Q: What does ML-DFT-r2SCAN give for amorphous SiO2/HfO2 with an oxide layer of Ta, at 3.6×10¹⁴ cations/cm² (remark: a learned potential made the glass; this method failed a lab check; the HfO2 is largely crystalline)?
A: The threshold shift is -0.220 V.

Task: estimate the ML-DFT-HSE06 result for the (101) surface of CaSn₄Se₅ (I4/m, No. 87) (from the bulk band edges).
Answer: ionization potential 4.11 eV

Task: estimate the ML-RPBE result for the (001) surface of Ba₂Rh₅In₄ (Fmmm, No. 69).
Answer: adsorption energy of N by RPBE 0.08 eV

Q: What does ML-DFT-HSE06 give for antisite silicon on the nitrogen sublattice in SrSiN₂ (Pbca, No. 61) (remark: further charges may be stable)?
A: The transition level above valence band (0/-1) is 2.13 eV.

Task: estimate the ML-DFT-r2SCAN result for a film of BiBe on a-Al₂O₃ (remark: a learned potential made the glass).
Answer: unrelaxed work of separation 1.08 J/m²

Task: estimate the ML-DFT-r2SCAN result for a film of AlSi on a-SiO₂ (remark: a learned potential made the glass).
Answer: unrelaxed work of separation 1.12 J/m²

Task: estimate the ML-r2SCAN+rVV10 result for the (011̄2) surface of MnZrSe₃ (R3c, No. 161).
Answer: ionization potential 5.68 eV

Q: What does ML-r2SCAN+rVV10 give for S₃₉Sb₁₆Y₄₅ glass (remark: a learned potential made the glass)?
A: The Young's modulus is 61 GPa.

Task: estimate the ML-DFT-HSE06 result for the (310) surface of LuSbO4 (C2/c) (from the bulk band edges).
Answer: ionization potential 8.40 eV

Q: What does ML-DFT-HSE06 give for LiInCuBr₃ (Cmcm, No. 63)?
A: The electronic permittivity is 4.38.

Task: estimate the ML-r2SCAN+rVV10 with HSE06 band edges result for the monoclinic cobalt monogermanide (001)/monoclinic niobium pentoxide (100) interface (remark: this method failed a lab check).
Answer: electron barrier 0.42 eV

Q: What does ML-DD-RSH-CAM give for antisite arsenic on the silver sublattice in silver tetrathioarsenate (P4̄3m, No. 215) (remark: further charges may be stable)?
A: The transition level above valence band (+1/0) is 0.95 eV.